ML-DFT-r2SCAN gives the CdZnTe2(110)–platinum digermanide interface an areal energy density of the interface of 0.76 J/m^2.
ML-r²SCAN+rVV10 with HSE06 band edges gives Ba2ZrO4(001) (I4/mmm) covered by boron nitride (110) (F-43m) a barrier height for holes going from BN to Ba2ZrO4 of -0.20 eV.
ML-r²SCAN+D3 gives a-Ga5Sb17Se25Te53 (remark: a learned potential made the glass) an energy of formation of -0.05 eV per atom.
ML-DFT-r2SCAN predicts that Sr4AgO8 [F-43m] has an estimated band gap of 0.00 eV.